Within ML-r2SCAN, Gd₃Hg₆Ni₆Si₄ (space group P6/mmm) is found to have an ε_2 at 2 eV excluding the intraband (Drude) term of 16.9.

Within ML-r2SCAN, Cu₂MgSn₂ (space group I4/mmm) is found to have an ε_2 at 2 eV excluding the intraband (Drude) term of 19.6.

Within ML-r2SCAN, Bi₂PSbTi₄ (space group P3̄m1) is found to have an ε_2 at 2 eV excluding the intraband (Drude) term of 17.2.

La2PdAl (space group R3m) was studied in ML-r2SCAN, where its ε_2 at 2 eV excluding the intraband (Drude) term equals 17.3.

Ag₃AuNbSc (space group Cm) was studied in ML-r2SCAN, where its ε_2 at 2 eV excluding the intraband (Drude) term equals 19.5.

AuPt₉Sb₂ (space group P4/mmm) was studied in ML-r2SCAN, where its ε_2 at 2 eV excluding the intraband (Drude) term equals 37.6.

AuMg₅Nb₆ (space group C2/m) was studied in ML-r2SCAN, where its ε_2 at 2 eV excluding the intraband (Drude) term equals 23.4.

Within ML-r2SCAN, AlSn₄Zr₅ (space group P4/mmm) is found to have an ε_2 at 2 eV excluding the intraband (Drude) term of 17.1.

Within ML-r2SCAN, Cu₃Fe₂Ge₂ (space group P6₃/mmc) is found to have an ε_2 at 2 eV excluding the intraband (Drude) term of 21.7.

Within ML-r2SCAN, AgCu₅ (space group P4/mmm) is found to have an ε_2 at 2 eV excluding the intraband (Drude) term of 6.36.

Mo₆Nb₂VW₃ (space group Immm) was studied in ML-r2SCAN, where its ε_2 at 2 eV excluding the intraband (Drude) term equals 25.2.

Al₁₄Cu₃MnNiSr (space group P4̄m2) was studied in ML-r2SCAN, where its ε_2 at 2 eV excluding the intraband (Drude) term equals 27.6.